| Formula | Functional | Remark | Valence offset (film less substrate) [eV] |
|---|---|---|---|
| Pnma Ca2Ge(001) on Pm-3m SrMnO3(100) | ML-r²SCAN+rVV10 with HSE06 band edges | - | 1.99 |
| P42/mnm FeF2(001) on Fm-3m MnS(100) | ML-r²SCAN+rVV10 with HSE06 band edges | - | -0.50 |
| cubic Si(111)/palmierite-type Sr3V2O8(01-12) interface | ML-r²SCAN+rVV10 with HSE06 band edges | - | 3.87 |
| spinel MgSc2S4(110)/cubic Ge(110) interface | ML-r²SCAN+rVV10 with HSE06 band edges | - | -2.32 |
| orthorhombic GdAlO3(100)/cubic Rb2O(100) interface, coincidence cell 2 | ML-r²SCAN+rVV10 with HSE06 band edges | 4f levels left out | -4.19 |
| P-3m1 Mg3Sb2(0001) on Fd-3m C(100) | ML-r²SCAN+rVV10 with HSE06 band edges | - | 0.68 |
| cubic PtP2(100)/tetragonal SnO2(110) interface | ML-r²SCAN+rVV10 with HSE06 band edges | - | 2.37 |
| hexagonal BeO(11-20)/cubic K2PdCl6(111) interface | ML-r²SCAN+rVV10 with HSE06 band edges | - | -0.34 |